A fitted model's guesses (not calculations)

When the point defect Mn_Cd in Cd2MgTe3 in Cc, No. 9 is calculated with an ML model of the study of a defect (r²SCAN+rVV10, against HSE06's band edges) (remark: further charges may be stable), the defect's formation energy in mid-gap, under the growth that favours it is 0.02 eV.
When Ti2CrNi9 in P4/mmm, No. 123 is calculated with ML-revTPSS, the formation energy is -0.29 eV/atom.